Surrogate-model predictions for real and hypothetical materials.

ML-HSE06 predicts that NaAlSi3O8 (P-1) has an estimated band gap of 6.76 eV.
ML-r2SCAN with HSE06 band edges gives substitutional Bi on the S site (Bi_S) in In2GeS4 (Pnma) (in the growth that favours it most) (remark: further charges may be stable) a formation energy with Fermi level in mid gap of 1.46 eV.
ML-r2SCAN+rVV10 with HSE06 band edges predicts that CuAu(101) bonded to Si3N4(10−10) (β-silicon nitride type) has an electron barrier of 3.92 eV.
ML-r2SCAN+rVV10 with HSE06 band edges gives Nb(110) bonded to X2 oxyorthosilicate-structured Y2SiO5(001) an electron barrier of 2.40 eV.